Estimated by a model fitted to DFT

Within estimated HSE06, Mo_Zn-Hf_Zn in zinc monoxide (ZnO) is found to have a pair binding energy for Hf_Zn[2+] + Mo_Zn[1+] ⇌ (Hf_Zn-Mo_Zn)[3+] (energy cost of separating the pair) of -0.75 eV.

O_i-K_i in tungstenite (tungsten(IV) sulfide) (space group No. 194) was studied in ML-predicted HSE06, where its pair binding energy for Fermi level at the conduction band minimum (energy cost of separating the pair) equals 1.19 eV.

Va_Hf-Al_Hf in monoclinic hafnium zirconate (HfZrO4) (space group No. 7) (an ordered alloy) was studied in estimated HSE06, where its pair binding energy for Al_Hf[1−] + Va_Hf[4−] ⇌ (Al_Hf-Va_Hf)[5−] (energy cost of separating the pair) equals 0.07 eV.

N_i-Mg_Ga in gallium monoarsenide (GaAs) was studied in surrogate HSE06, where its pair binding energy for neutral pair from neutral constituents (energy cost of separating the pair) equals 1.08 eV.